Neural-network predictions for materials that may not exist.

[ML-r2SCAN, quasi-harmonic to first order] Cs2InGa5Te4N4 (space group P1, triclinic): direction-averaged linear expansion coefficient αL(300 K) computed with the r2SCAN functional = 9.9 ppm/K